Crystal, Space group, Functional, "Isotopically pure average lattice thermal conductivity at 300 K (r2SCAN, BTE) [W/(m K)]"
Er2LuSb6I3O12, Pm, ML-r2SCAN, 2.12